Rough figures, taken from calculations and perturbed at random.

Approximate HSE migration barrier within the (0 0 1) plane for diffusion of interstitial sulfur in SiC (P6_3mc, hexagonal, 4H, q=+2, unpaired electrons: 2) (remark: The search reached its limit of time before it had tried every likely hop, so a lower path is likelier than usual; In r2SCAN, with 0 unpaired electrons, a form that isn't compact lies up to 1.0 eV below the one that the barrier counts from; In r2SCAN, in the spin of this record, a form with the displaced host atom further from the guest, or the host further rearranged, lies up to 0.4 eV below the lowest compact form; If the spin changes on the way, to 0 unpaired electrons, the barrier in r2SCAN could be as low as 2.37 eV; If the spin changes on the way, to 0 unpaired electrons, the barrier in HSE06 could be as low as 2.30 eV): about 2.78 eV.
The entry for the scandium–vacancy complex (Sc_Hf–v_O) in baddeleyite-type HfO2 records the approximate r²SCAN energy of the lowest-lying structure found with net charge +1 and pair distance 4.77 Å, referenced to the closest pair as 0.45 eV.
In approximate HSE06 with spin–orbit coupling, the conduction band step from InAs0.0625P0.9375 to In0.9375Ga0.0625As associated with an InAsP (P fraction 0.9375)/InGaAs (In fraction 0.9375) heterostructure (substrate: InAs0.5P0.5(001)) is about -0.54 eV.
When the aluminum–carbon complex (Al_Hf–C_O) in ordered Hf0.5Zr0.5O2 (Pc, monoclinic, ordered alloy) is treated with approximate HSE, the metastable (-3/-2) defect level above the top of the valence band is 3.40 eV.
